Surrogate-model predictions

ML-HSE gives the Al_Zn–Ti_Zn center in sphalerite (zinc monosulfide) (remark: shallow levels aren't counted) a transition level above valence band (+3/+2) of 0.92 eV.
surrogate HSE gives the O_Si–Pt_Si center in diamond cubic elemental silicon (remark: shallow levels aren't counted) a transition level above valence band (-1/-2) of 1.13 eV.